Approximate values: calculated results with some random noise added.

Going by approximate HSE06, the transition level below conduction band (+6/+4) for the complex formed by a Si atom occupying a Hf lattice site and a C atom occupying an O lattice site (SiHf–CO) in hafnium dioxide (Pca21, no. 29) (remark: the host may rearrange around C_O–Si_Hf(+6); C_O–Si_Hf(+6) may not be converged) should be 4.64 eV.
The value we adopt for the approximate HSE06 transition level below conduction band (+1/0) of the complex formed by a Si atom occupying a Ga lattice site and a Cd atom occupying a Ga lattice site (SiGa–CdGa) in wurtzite gallium(III) nitride (P63mc, no. 186) is about 3.35 eV.
For the transition level below conduction band (+3/+2) of the complex formed by a La atom occupying an Al lattice site and a Ge atom occupying an Al lattice site (LaAl–GeAl) in corundum (aluminium oxide), approximate HSE06 yields about 7.89 eV.
As for the complex formed by a missing Cd atom and an As atom occupying a Te lattice site (VCd–AsTe) in zinc-blende cadmium telluride (remark: As_Te–v_Cd(+3) can rearrange into a lower defect; As_Te–v_Cd(+2) can rearrange into a lower defect; As_Te–v_Cd can rearrange into a lower defect), the transition level below conduction band (+3/+2) with approximate HSE06 comes out at about 0.8 eV.
System: the complex formed by a missing Si atom and a P atom occupying a Si lattice site (VSi–PSi) in 3C-silicon carbide (F-43m, no. 216) (remark: P_Si–v_Si can rearrange into a lower defect); functional: approximate HSE06; transition level below conduction band (0/-1): about 0.28 eV.
